These calculated values have been blurred a little, so none is exact.

Using approximate r²SCAN (VASP, relaxed), we find that the change in electron Schottky barrier height for the Ga-on-Ge substitutional defect in the amorphous Ti0.62(Si,Ge)0.38 overlayer on Si0.5Ge0.5 (contact sample 1, site 10, neighbouring atoms: 8 Ti and 1 Si) is about 0.2 eV.
The entry for C substituting for Si in the amorphous Ti0.50(Si,Ge)0.50 contact film on Si0.5Ge0.5 (site 7 with 7 Ti, 2 Ge and 1 Si neighbors, wide sample 3) records the approximate r²SCAN (VASP, relaxed) change in electron Schottky barrier height as 0.14 eV.
The approximate HSE06 + SOC value of the change in electron Schottky barrier height for the Se-doped a-Ti0.50Si0.50/Si contact (wide sample 2, dopant on Si site 1 in the film, next to 2 Ti + 4 Si) is 0.10 eV.
At the approximate r²SCAN (VASP, relaxed) level, the change in electron Schottky barrier height for a-Ti0.62Si0.38/Si (contact sample 2, dopant: Sb_Si, plane 3, site 4, NN: 4 Si) is about -0.11 eV.
When Ga_Ge at the a-Ti0.33(Si,Ge)0.67/Si0.5Ge0.5 interface (layer 1, site 1, neighbors: 1 Ti + 2 Ge + 2 Si, sample 4) is treated with approximate HSE06 (VASP, unrelaxed), the change in electron Schottky barrier height is about 0.31 eV.
The change in electron Schottky barrier height for Sn for Ge in plane 3 (site 4, with 4 Si as neighbours) at a contact of amorphous Ni0.50(Si,Ge)0.50 on Si0.5Ge0.5, sample 2, according to approximate r²SCAN (VASP, relaxed), is -0.11 eV.
For a system consisting of In for Si in plane 1 (site 2, with 1 Ti, 1 Ge and 3 Si as neighbours) at a contact of amorphous Ti0.50(Si,Ge)0.50 on Si0.5Ge0.5, wide sample 9, the approximate HSE06 + SOC change in electron Schottky barrier height is 0.02 eV.
At the approximate r²SCAN (VASP, relaxed) level, the change in electron Schottky barrier height for a-Ti0.50Si0.50/Si (contact sample 3, dopant: Sn_Si, plane 3, site 1, NN: 4 Si) is -0.15 eV.
[approximate r²SCAN (Ansatz, on VASP's structure, k points: 3)] The change in electron Schottky barrier height for Ga for Ge in the film (site 15, with 5 Ti, 2 Ge and 2 Si as neighbours) at a contact of amorphous Ti0.50(Si,Ge)0.50 on Si0.5Ge0.5, wide sample 4 is -0.01 eV.
Here the change in electron Schottky barrier height for a-Pt0.50Si0.50/Si (contact sample 1, dopant: Se_Si, plane 1, site 1, NN: 4 Si) is given by approximate r²SCAN (VASP, relaxed) as about -0.51 eV.
Q: What is the approximate r²SCAN (Ansatz, on VASP's structure, k points: 4) change in electron Schottky barrier height for S_i in the a-Ti0.62(Si,Ge)0.38 layer of a contact to Si0.5Ge0.5 (site 1, coordination 4 Ti + 2 Ge + 1 Si, sample 4)? A: 0.06 eV.
For a system consisting of S_i in the a-Ti0.50Si0.50 layer of a contact to Si (site 2, coordination 1 Ti + 4 Si, sample 1), the approximate HSE06 + SOC change in electron Schottky barrier height is 0.18 eV.
We report the approximate r²SCAN (Ansatz, on VASP's structure) change in electron Schottky barrier height for S_i in the a-Ti0.50(Si,Ge)0.50 layer of a contact to Si0.5Ge0.5 (site 1, coordination 1 Ti + 3 Ge + 2 Si, sample 3) as 0.11 eV.
